Within ML-r2SCAN with HSE06 band edges, β-Ga2O3(100) covered by ErS (remark: this method failed a lab check; 4f levels left out) is found to have a hole barrier of 4.13 eV.
diamond(110) covered by RhO2 was studied in ML-r2SCAN with HSE06 band edges (remark: this method failed a lab check), where its hole barrier equals 1.50 eV.
ZnO(000-1) covered by Tm was studied in ML-r2SCAN with HSE06 band edges (remark: this method failed a lab check; 4f levels left out), where its hole barrier equals 2.70 eV.
InAs(110) covered by CrB was studied in ML-r2SCAN with HSE06 band edges (remark: this method failed a lab check), where its hole barrier equals 0.81 eV.
ZnO(000-1) covered by Lu5Si3 was studied in ML-r2SCAN with HSE06 band edges (remark: this method failed a lab check), where its hole barrier equals 2.69 eV.
Cd2SeTe(001) covered by PtZn was studied in ML-r2SCAN with HSE06 band edges (remark: this method failed a lab check), where its hole barrier equals 1.01 eV.
Zr5Ge3 on ZnO(10-10) was studied in ML-r2SCAN with HSE06 band edges (remark: this method failed a lab check), where its hole barrier equals 2.73 eV.
Within ML-r2SCAN with HSE06 band edges, Si(100) covered by RhPb, with segregated Ba (remark: this method failed a lab check) is found to have a hole barrier of 0.58 eV.
Within ML-r2SCAN with HSE06 band edges, c-BN(001) covered by TiOs (remark: this method failed a lab check) is found to have a hole barrier of 2.52 eV.
Within ML-r2SCAN with HSE06 band edges, BeTe(001) covered by RhTe2 (remark: this method failed a lab check) is found to have a hole barrier of 0.31 eV.
Within ML-r2SCAN with HSE06 band edges, Er on GaN(0001) (remark: this method failed a lab check; 4f levels left out) is found to have a hole barrier of 2.21 eV.
Within ML-r2SCAN with HSE06 band edges, α-FeSi2 on 4H-SiC(000-1) (remark: this method failed a lab check) is found to have a hole barrier of 1.85 eV.
In2AsP(110) covered by CrB was studied in ML-r2SCAN with HSE06 band edges (remark: this method failed a lab check), where its hole barrier equals 0.94 eV.
InGaAs2(110) covered by TiSb2 was studied in ML-r2SCAN with HSE06 band edges (remark: this method failed a lab check), where its hole barrier equals 0.59 eV.
Within ML-r2SCAN with HSE06 band edges, AlGaSb2(110) covered by Pt2Si (remark: this method failed a lab check) is found to have a hole barrier of 0.37 eV.
β-Ga2O3(100) covered by PdSn4 was studied in ML-r2SCAN with HSE06 band edges (remark: this method failed a lab check), where its hole barrier equals 3.60 eV.